Estimates for ideal, clean interfaces

| Compound | Method | Remark | Work of separation [J m⁻²] |
|---|---|---|---|
| Pm-3n V3Sn(100) on Fm-3m MgS(100) | ML-r2SCAN+rVV10 | this method failed a lab check: work of separation | 1.08 |
| R-3m MoB2(10-14) on I41md NbP(001) | ML-r2SCAN+rVV10 | - | 3.83 |
| Pm-3m FeNi3(100) on F-43m TiCoSb(110) | ML-r2SCAN+rVV10 | this method failed a lab check: work of separation | 3.65 |
| pyrochlore Bi2Ru2O7(100)/α-CdP2(010) | ML-r2SCAN+rVV10 | this method failed a lab check: work of separation | 1.37 |
| trigonal Ti3O(0001)/fluorite ThO2(111) | ML-r2SCAN+rVV10 | this method failed a lab check: work of separation | 2.08 |
| hexagonal BaAg5(10-10)/orthorhombic ScSi(001) | ML-r2SCAN+rVV10 | - | 1.79 |
| β′-TaRu(110)/hexagonal Ta3AlC2(0001) | ML-r2SCAN+rVV10 | - | 5.4 |
| I4/mmm Ba2ZrS4(001) on I4/mmm Ca2ZnN2(001) | ML-r2SCAN+rVV10 | - | 0.62 |
| I41/amd Sn(110) on P63/mmc Mg(10-11) | ML-r2SCAN+rVV10 | - | 1.42 |
| V-terminated 211 MAX-type V2AlC(0001) with a Cr(110) overlayer | ML-r2SCAN+rVV10 | this method has passed no lab check, and failed one on pairs that react | 5.16 |
| fcc Ag(110)/cubic LaZn(110) | ML-r2SCAN+rVV10 | - | 2.13 |
| La(111) on TiB(101) (FeB structure) | ML-r2SCAN+rVV10 | this method has passed no lab check, and failed one on pairs that react | 2.94 |
| orthorhombic Sr2Ta2O7(010)/perovskite LaLuO3(001) | ML-r2SCAN+rVV10 | - | 1.39 |
| orthorhombic HfSi2(001)/β-Ta2N(11-2-1) | ML-r2SCAN+rVV10 | - | 4.06 |
| P63/mmc Ti(0001) on Pm-3m NdZn(111) | ML-r2SCAN+rVV10 | - | 3.03 |
| cubic GaAs(111)A/rhombohedral MgAl2Se4(0001) | ML-r2SCAN+rVV10 | - | 0.33 |